BeTe(001) covered by Lu3Si5 | ML-DFT (r2SCAN) | energy per unit interface area: 0.07 J/m²
ScZr2Sn in P4/mmm | ML-DFT (r2SCAN) | bulk modulus B: 90 GPa
NaLi2Se2(10-11) surface in P-3m1 | ML-RPBE | H adsorption energy (RPBE): 0.25 eV
Y7Ge3N2 in Cmmm, (310) surface | ML-r2SCAN+rVV10 | E_surf: 1.20 J/m²
Ta3W2Te in P4/mmm, (103) surface | ML-DFT (r2SCAN) | vacuum work function: 4.27 eV
Mg2Tc in I4/mmm | ML-DFT (r2SCAN) | bulk modulus B: 70 GPa
AlGaN2(0001) covered by ScPd3 | ML-DFT (r2SCAN) | energy per unit interface area: 1.17 J/m²
ordered TiTe1.5Se0.5 in Pnma | ML-r2SCAN+rVV10 | plasma energy ħω_p: 1.75 eV